Properties predicted by machine learning for materials that may not exist:

Crystal	Space group	Theory	ε∞ (r2SCAN)
ZnAl2S4	I-4	ML-r2SCAN	4.7